film of NiAl(110) on SrHfO₃(001) by ML-r2SCAN+rVV10 with HSE06 band edges => Schottky barrier height for electrons 1.93 eV
orthorhombic CaSnSb₄Te₈ [Aem2] by ML-HSE06 => estimated band gap 0.43 eV